Within ML-r²SCAN+rVV10, P42/mnm RuO2(100) on Pm-3m TmTl(100), fit 2 (remark: this method failed a lab check) is found to have a work of separation of 6.16 J/m².
Within ML-r²SCAN+rVV10, glassy SiZrPON (17.9 at.% Si, 10.2 at.% Zr, 8.4 at.% P, 36.2 at.% O and 27.3 at.% N) (remark: a learned potential made the glass) is found to have a density of 3.56 g/cm³.
Within ML-r²SCAN, a (001)-oriented Tl3TaTe2Se2 surface (Cmm2) is found to have a surface energy of 0.12 J/m2.
Within ML-r²SCAN, amorphous HfSiO4 covered by crystalline MoAl (remark: a learned potential made the glass) is found to have a unrelaxed work of separation of 1.41 J/m².
Within an ML model of a dielectric-dependent hybrid with spin–orbit coupling, the junction between SrHfO3 and Na0.5Ag0.5TaO3, coherently strained to (001)-oriented Ba0.5Ca0.5SnO3 (remark: this method failed a lab check) is found to have an electron barrier from the first layer into the second of -2.01 eV.
Within ML-r²SCAN, a (0001)-oriented V3Rh4Ga8 surface (R-3m) is found to have a surface energy of 1.38 J/m2.
Si on Ga's site in GaAl3N4 (Cm) was studied in ML-r²SCAN with HSE06 band edges (remark: further charges may be stable), where its transition level above valence band (+1/0) equals 4.88 eV.
amorphous ZrO2 covered by crystalline Nb3WC4 was studied in ML-r²SCAN (remark: a learned potential made the glass; this method failed a lab check), where its effective work function equals 4.05 eV.